* amorphous Si91Al5Y4 oxynitride with 14% N: ML-HSE06 hybrid DFT (remark: a learned potential made the glass) estimated gap with tail states 5.03 eV
* tetragonal Sc4Rh3Ni (No. 123): ML-r2SCAN meta-GGA energy of formation -0.92 eV/atom